Approximate values from a learned model for possibly hypothetical materials (not first-principles results):

Task: estimate the ML-r2SCAN+rVV10 result for amorphous Si71Mg21Y8 oxide (remark: a learned potential made the glass).
Answer: Young's modulus 78 GPa

Task: estimate the ML-r²SCAN result for W55N36Au9 glass (remark: a learned potential made the glass; the modulus is about 15% above a fully relaxed glass's).
Answer: Young's modulus 193 GPa

Task: estimate the ML-r²SCAN result for Zr56Ba28Si12B4 glass (remark: a learned potential made the glass; the modulus is about 15% above a fully relaxed glass's).
Answer: Young's modulus 35.4 GPa

Q: What does ML-r2SCAN+rVV10 give for SiO2-Al2O3-HfO2-La2O3 glass (molar ratio 70.6:14.1:11.8:3.5) (remark: a learned potential made the glass)?
A: The Young's modulus is 79 GPa.

Q: What does ML-r2SCAN+rVV10 give for SnO2-Ga2O3-ZnO-SiO2 glass (molar ratio 55:25:11.2:8.8) (remark: a learned potential made the glass)?
A: The Young's modulus is 120 GPa.

Task: estimate the ML-r2SCAN+rVV10 result for Al2O3-La2O3-TiO2 glass (molar ratio 47.5:22:30.5) (remark: a learned potential made the glass).
Answer: Young's modulus 110 GPa

Q: What does ML-r2SCAN+rVV10 give for B7N52Si41 glass (mass density 2.811 g cm⁻³) (remark: a learned potential made the glass)?
A: The Young's modulus is 239 GPa.

Task: estimate the ML-r2SCAN+rVV10 result for Al2O3-PbO glass (molar ratio 58.7:41.3) (remark: a learned potential made the glass).
Answer: Young's modulus 83 GPa